Machine-learning estimates, not calculations

Immm Nb3B4(001) on P63mc CdSe(11-20) was studied in estimated r2SCAN+rVV10 (remark: this method failed a lab check: work of separation), where its work of separation equals 2 J/m².